Calculated results with some random noise added

hexagonal lanthanum oxide (space group P-3m1), N–vacancy defect pair (N(O)–Va(La))
functional: approximate HSE
remark: N_O–v_La(+4) may not be converged
(+4/+2) thermodynamic transition level above the valence band edge: 1.88 eV

hafnon (hafnium silicate), Y–Y defect pair (Y(Hf)–Y(Hf))
functional: approximate HSE
(-1/-2) thermodynamic transition level above the valence band edge: 0.84 eV

beta-silicon nitride, C–Hf defect pair (C(N)–Hf(Si))
functional: approximate HSE
remark: some electrons of C_N–Hf_Si(-2) may be the host's own
(-1/-2) thermodynamic transition level above the valence band edge: 5.28 eV

monoclinic hafnium oxide, F–La defect pair (F(O)–La(Hf))
functional: approximate HSE
(+1/0) thermodynamic transition level above the valence band edge: 0.24 eV

α-quartz silica (space group P3_221), Ge–S defect pair (Ge(Si)–S(O))
functional: approximate HSE
(+1/0) thermodynamic transition level above the valence band edge: 1.27 eV

monoclinic zirconia (space group P2_1/c), F–vacancy defect pair (F(O)–Va(Zr))
functional: approximate HSE
remark: the host may rearrange around F_O–v_Zr(+1); the host may rearrange around F_O–v_Zr(0); F_O–v_Zr can rearrange into a lower defect
(+1/0) thermodynamic transition level above the valence band edge: 1.3 eV

α-Al2O3 (space group R-3c), Ca on Al's site next to interstitial H
functional: approximate HSE
(+1/0) thermodynamic transition level above the valence band edge: 0.03 eV

c-boron arsenide, As–vacancy defect pair (As(B)–Va(B))
functional: approximate HSE
(+1/0) thermodynamic transition level above the valence band edge: 0.39 eV

bixbyite In2O3 (space group Ia-3), Zr on In's site next to a vacancy of O
functional: approximate HSE
(+2/+1) thermodynamic transition level above the valence band edge: 2.59 eV

anatase (titanium dioxide), vacant Ti site (Va(Ti))
functional: approximate HSE
remark: the host may rearrange around v_Ti(0)
(0/-4) thermodynamic transition level above the valence band edge: 1.96 eV

diamond cubic silicon (space group Fd-3m), S–vacancy pair (S(Si)–Va(Si))
functional: approximate HSE
remark: at or just beyond a band edge in HSE06
(+2/+1) thermodynamic transition level above the valence band edge: 0.05 eV

CuAu-I ordered In0.5Ga0.5As (space group P-4m2), S–vacancy defect pair (S(As)–Va(Ga)), long-range-ordered alloy
functional: approximate HSE
(-1/-2) thermodynamic transition level above the valence band edge: 0.35 eV

ordered Hf0.5Zr0.5O2 (space group Pc), Sc–Ta defect pair (Sc(Hf)–Ta(Hf)), long-range-ordered alloy
functional: approximate HSE
(0/-1) thermodynamic transition level above the valence band edge: 4.92 eV

bixbyite yttrium oxide, Ca–Ge defect pair (Ca(Y)–Ge(Y))
functional: approximate HSE
(+1/0) thermodynamic transition level above the valence band edge: 0.75 eV

2H-WSe2 (space group P63/mmc), O on Se's site next to interstitial H
functional: approximate HSE
(+1/0) thermodynamic transition level above the valence band edge: 1.96 eV

wurtzite aluminum nitride (space group P6_3mc), Be–Li defect pair (Be(Al)–Li(Al))
functional: approximate HSE
(+1/0) thermodynamic transition level above the valence band edge: 0.97 eV

cubic indium phosphide (space group F-43m), P–Si defect pair (P(In)–Si(In))
functional: approximate HSE
(+3/+2) thermodynamic transition level above the valence band edge: 0.58 eV

hexagonal gallium nitride, C–vacancy defect pair (C(Ga)–Va(Ga))
functional: approximate HSE
(0/-1) thermodynamic transition level above the valence band edge: 0.88 eV

sinoite (disilicon dinitride oxide), vacant N site (Va(N))
functional: approximate HSE
remark: v_N(0) can rearrange into a lower defect; v_N can rearrange into a lower defect
(+1/0) thermodynamic transition level above the valence band edge: 3.58 eV

rutile tin dioxide, N–Zn defect pair (N(O)–Zn(Sn))
functional: approximate HSE
(0/-2) thermodynamic transition level above the valence band edge: 2.17 eV

rhombohedral LaAlO3 (space group R-3c), Mg on Al's site next to Si on Al's site
functional: approximate HSE
(+2/+1) thermodynamic transition level above the valence band edge: 0.8 eV

4H-silicon carbide (space group P6_3mc), B–Ga defect pair (B(C)–Ga(Si))
functional: approximate HSE
remark: B_C–Ga_Si(+4) can rearrange into a lower defect; B_C–Ga_Si(+4) may not be converged; at or just beyond a band edge in HSE06
(+4/0) thermodynamic transition level above the valence band edge: -0.12 eV

c-boron nitride, O–vacancy defect pair (O(N)–Va(B))
functional: approximate HSE
(+1/0) thermodynamic transition level above the valence band edge: 0.8 eV

ZrSiO4 (space group I41/amd), F on O's site next to Y on Zr's site
functional: approximate HSE
remark: the host may rearrange around F_O–Y_Zr(-2)
(0/-2) thermodynamic transition level above the valence band edge: 5.8 eV

wurtzite zinc oxide (space group P6_3mc), Ga–Sn defect pair (Ga(Zn)–Sn(Zn))
functional: approximate HSE
(+3/+1) thermodynamic transition level above the valence band edge: 2.09 eV

InGaZnO4 (IGZO) (space group P2/m), Hf–W defect pair (Hf(In)–W(In)), long-range-ordered alloy
functional: approximate HSE
remark: Hf_In–W_In(+4) may not be converged
(+4/+3) thermodynamic transition level above the valence band edge: 2.06 eV

zinc-blende gallium antimonide (space group F-43m), Zn–vacancy defect pair (Zn(Ga)–Va(Ga))
functional: approximate HSE
(-2/-3) thermodynamic transition level above the valence band edge: 0.03 eV

rock-salt magnesium oxide, Ga–Li defect pair (Ga(Mg)–Li(Mg))
functional: approximate HSE
(0/-2) thermodynamic transition level above the valence band edge: 5.67 eV

beta-gallium oxide (space group C2/m), Ca–N defect pair (Ca(Ga)–N(O))
functional: approximate HSE
(-1/-2) thermodynamic transition level above the valence band edge: 3.17 eV

zinc-blende CdTe (space group F-43m), P on Te's site next to a vacancy of Cd
functional: approximate HSE
remark: the host may rearrange around P_Te–v_Cd(-1); P_Te–v_Cd can rearrange into a lower defect
(-1/-2) thermodynamic transition level above the valence band edge: 1.21 eV